Estimates for ideal, clean interfaces

Q: What does ML-predicted r2SCAN+rVV10 give for LiF(100) on top of TiO₂(100) [P4₂/mnm]?
A: The work of separation W_sep is 0.26 J m⁻².

Task: estimate the ML-predicted r2SCAN+rVV10 result for R-3m HgIn(01-12) on Im-3m Li(100).
Answer: work of separation W_sep 1.66 J m⁻²

Task: estimate the ML-predicted r2SCAN+rVV10 result for Sr₃Ti₂O₇(001) on top of InSbS₃(001).
Answer: work of separation W_sep 0.43 J m⁻²

Q: What does ML-predicted r2SCAN+rVV10 give for Cu(111) on top of cubic GaN(111)A (remark: this method failed a lab check: work of separation)?
A: The work of separation W_sep is 2.89 J m⁻².

Q: What does ML-predicted r2SCAN+rVV10 give for V₃Si(100) on top of Ta₄N₅(100)?
A: The work of separation W_sep is 3.48 J m⁻².

Task: estimate the ML-predicted r2SCAN+rVV10 result for TmTl(100) on top of cubic C(100) (remark: this method failed a lab check: work of separation).
Answer: work of separation W_sep 4.39 J m⁻²

Q: What does ML-predicted r2SCAN+rVV10 give for P6/mmm YSi2(10-11) on Fm-3m GeTe(111) (remark: this method failed a lab check: work of separation)?
A: The work of separation W_sep is 0.76 J m⁻².

Task: estimate the ML-predicted r2SCAN+rVV10 result for MoC(10-10) on top of ZnSe₂(100) (remark: this method failed a lab check: work of separation).
Answer: work of separation W_sep 1.44 J m⁻²

Q: What does ML-predicted r2SCAN+rVV10 give for ScGe₂(001) on top of SnSe(100) [Pnma] (remark: this method failed a lab check: work of separation)?
A: The work of separation W_sep is 0.66 J m⁻².

Q: What does ML-predicted r2SCAN+rVV10 give for I4/mcm Mo5Si3(110) on Pm-3m Pd3Sn(110)?
A: The work of separation W_sep is 3.87 J m⁻².

Q: What does ML-predicted r2SCAN+rVV10 give for Cu(111) on top of YPt₂(100)?
A: The work of separation W_sep is 2.93 J m⁻².

Task: estimate the ML-predicted r2SCAN+rVV10 result for Ni₂In₃(10-10) on top of Cu₃Sn(001).
Answer: work of separation W_sep 2.7 J m⁻²

Q: What does ML-predicted r2SCAN+rVV10 give for RuO₂(110) on top of CdZnTe₂(001) [zincblende (100)] (remark: this method failed a lab check: work of separation)?
A: The work of separation W_sep is 0.84 J m⁻².

Q: What does ML-predicted r2SCAN+rVV10 give for TiTc(100) on top of W₂C(111)?
A: The work of separation W_sep is 5.72 J m⁻².

Q: What does ML-predicted r2SCAN+rVV10 give for NdOCl(001) on top of Na₂PtO₂(001)?
A: The work of separation W_sep is 0.36 J m⁻².

Q: What does ML-predicted r2SCAN+rVV10 give for TaAs(001) on top of PdTe(10-10)?
A: The work of separation W_sep is 2.81 J m⁻².